Pt2MgAg2S6 [C2/c, monoclinic] was studied in ML-r²SCAN and r²SCAN+rVV10, where its ion-clamped dielectric constant equals 10.8.